Machine-learning estimates, not calculations

Crystal, Symmetry, Case, Functional, Remark, Result
α-CaF2, -, Zn on the Ca site paired with a Cr interstitial, ML-estimated HSE06, shallow levels aren't counted, charge transition level (+3/+2) below the conduction band minimum 7.33 eV
baddeleyite-type HfO2, -, P_O-V_O complex, surrogate HSE06, shallow levels aren't counted, distance of the -2/-3 level below the conduction band 0.02 eV
beta-Si3N4, -, C on Si's site next to interstitial Be, ML-HSE06, shallow levels aren't counted, 0/-2 transition level relative to the CBM (downward) 1.45 eV
4H-SiC, -, Ag substituting for C paired with a N_C substitution, surrogate HSE06, shallow levels aren't counted, charge transition level (-1/-2) below the conduction band minimum 0.85 eV
hexagonal La2O3, -, nearest-neighbor pair of a Fe atom at an interstitial site and Zr substituting for La, ML-HSE06, shallow levels aren't counted, transition level below conduction band (+2/+1) 2.04 eV
silicon, -, interstitial Mn beside a F interstitial, ML-HSE06, shallow levels aren't counted, distance of the +1/0 level below the conduction band 0.53 eV
zinc-blende BN, -, "nearest-neighbor pair of an extra, interstitial C atom and substitutional Si on the B sublattice", ML-HSE06, shallow levels aren't counted, +2/+1 thermodynamic level below the CBM 4.57 eV
molybdenite (MoS2), P63/mmc, complex of tin substituting for molybdenum and the molybdenum vacancy, ML-HSE06, shallow levels aren't counted, ε(0/-1) measured down from the conduction band edge 1.26 eV